Task: estimate the ML-r2SCAN with HSE06 band edges result for a substitutional vanadium impurity at the Ir site in IrBr2Cl in Ccce (remark: further charges may be stable).
Answer: (0/-1) CTL above the VBM 1.83 eV

Q: What does ML-hybrid DFT (HSE06) give for N on O's site in MgSeO4 in Cmcm (remark: further charges may be stable)?
A: The (0/-1) CTL above the VBM is 2.90 eV.

Q: What does ML-DD-RSH-CAM give for Li on Mg's site in MgSnN2 in Pna21 (remark: further charges may be stable)?
A: The (0/-1) CTL above the VBM is 1.18 eV.

Q: What does ML-DFT (r2SCAN) give for a N_i center in Si in Fd-3m (remark: further charges may be stable)?
A: The (0/-1) CTL above the VBM is 0.80 eV.

Task: estimate the ML-hybrid DFT (HSE06) result for a P_Si center in orthorhombic Cu2ZnSiS4 (remark: further charges may be stable).
Answer: (0/-1) CTL above the VBM 1.69 eV

Task: estimate the ML-hybrid DFT (HSE06) result for a Bi_O center in Bi2O3 (bismuth oxide) in P2_12_12 (remark: further charges may be stable).
Answer: (0/-1) CTL above the VBM 2.23 eV

Task: estimate the ML-r2SCAN with HSE06 band edges result for a Pm_K center in KLiPbF6 (potassium lithium lead fluoride) in P-31c (remark: further charges may be stable; 4f levels left out).
Answer: (0/-1) CTL above the VBM 5.14 eV

Q: What does ML-r2SCAN with HSE06 band edges give for a Mg_Ga center in CdGa4P4S in R3m (remark: further charges may be stable)?
A: The (0/-1) CTL above the VBM is 0.07 eV.

Task: estimate the ML-DD-RSH-CAM result for Fe on Ca's site in Ca5Sn3O11 in P-1 (remark: further charges may be stable).
Answer: (0/-1) CTL above the VBM 5.80 eV

Q: What does ML-r2SCAN+rVV10 with HSE06 band edges give for a Ca_Gd center in CaGdAgTe3 (calcium gadolinium silver telluride) in P2_1/m (remark: further charges may be stable)?
A: The (0/-1) CTL above the VBM is 0.01 eV.

Q: What does ML-r2SCAN with HSE06 band edges give for interstitial N in BaFe2N2 in C2/c (remark: further charges may be stable)?
A: The (0/-1) CTL above the VBM is 0.76 eV.

Q: What does ML-r2SCAN+rVV10 with HSE06 band edges give for C on Se's site in SiSeS in Cmmm (remark: further charges may be stable)?
A: The (0/-1) CTL above the VBM is 1.56 eV.

Q: What does ML-hybrid DFT (HSE06) give for a Ni_B center in KBH4 in P4_2/nmc (remark: further charges may be stable)?
A: The (0/-1) CTL above the VBM is 4.10 eV.

Q: What does ML-hybrid DFT (HSE06) give for a N_S center in As2S3 in P2_1/c (remark: further charges may be stable)?
A: The (0/-1) CTL above the VBM is 0.82 eV.

Task: estimate the ML-r2SCAN with HSE06 band edges result for a V_Ag center in Zn15Cu3Ag3SnS22 in P3m1 (remark: further charges may be stable).
Answer: (0/-1) CTL above the VBM 0.17 eV

Task: estimate the ML-r2SCAN+rVV10 with HSE06 band edges result for a V_Te center in BaTeSe2 in P-42_1m (remark: further charges may be stable).
Answer: (0/-1) CTL above the VBM 1.11 eV

Task: estimate the ML-hybrid DFT (HSE06) result for Al on Hg's site in AgCuHgCS4 in P-3m1 (remark: further charges may be stable).
Answer: (0/-1) CTL above the VBM 1.36 eV

Q: What does ML-r2SCAN with HSE06 band edges give for a V_O center in As2Te2O9 in Cc (remark: further charges may be stable)?
A: The (0/-1) CTL above the VBM is 3.36 eV.

Task: estimate the ML-DD-RSH-CAM result for Fe on La's site in NaLa2AlS5 in Cmc21 (remark: further charges may be stable).
Answer: (0/-1) CTL above the VBM 1.24 eV

Task: estimate the ML-hybrid DFT (HSE06) result for an Al_Zr center in ZrSnO3 (zirconium tin oxide) in P2_1/m (remark: further charges may be stable).
Answer: (0/-1) CTL above the VBM 0.50 eV

Task: estimate the ML-hybrid DFT (HSE06) result for interstitial As in Na3Al2As3 in Cmcm (remark: further charges may be stable).
Answer: (0/-1) CTL above the VBM 0.81 eV

Q: What does ML-DD-RSH-CAM give for a Co_Cu center in Cu(NO3)2 in P2_1/c (remark: further charges may be stable)?
A: The (0/-1) CTL above the VBM is 5.73 eV.

Q: What does ML-r2SCAN with HSE06 band edges give for a N_O center in Li2GeO3 in Cmc2_1 (remark: further charges may be stable)?
A: The (0/-1) CTL above the VBM is 2.38 eV.

Q: What does ML-r2SCAN with HSE06 band edges give for an Al_Si center in cuspidine (Ca4Si2O7F2) (remark: further charges may be stable)?
A: The (0/-1) CTL above the VBM is 1.49 eV.